Estimated by a model fitted to DFT

compound	theory	remark	work per unit area to separate the interface into two free surfaces [J m-2]
Fm-3m Co(111) on Fm-3m SrO(100)	ML-estimated r2SCAN+rVV10	this method failed a lab check: work of separation	0.86
Fm-3m NbC(100) on I41/a CaWO4(001)	ML-estimated r2SCAN+rVV10	this method failed a lab check: work of separation	0.68